Estimates, from a fitted model

For each compound: ML-estimated index n; ML-estimated band-gap energy [eV]; ML-estimated bulk modulus [GPa]; ML-estimated thermal conductivity [W/m·K]
H8TeCl6O2 = 1.7 3.78 11.6 0.9
Cs3Li(MoO4)2 = 1.7 4.49 23.9 1.3
Cs4ScSn2F15 = 1.4 7.20 25.2 1.1
CuAg2H4Br4O2 = 2.0 2.19 19.9 0.8
K2Sr(GeO3)2 = 1.6 4.76 57 1.8
NiMnGeO4 = 2.0 3.43 162 4.4
BaCd4Te4Se4 = 3.1 1.42 32.9 0.43
NdAlS3 = 2.7 2.70 86 1.4
GeC = 2.8 2.58 198 536
AuBrO = 2.9 1.30 38.5 2.4
AlHS2 = 2.1 4.49 28.1 6.8
Ca0.405Sr0.336Ba0.2512Ag0.0078F2 = 1.4 8.23 67 2.0
Na6ZrTa2MnF22 = 1.4 4.93 43.5 1.3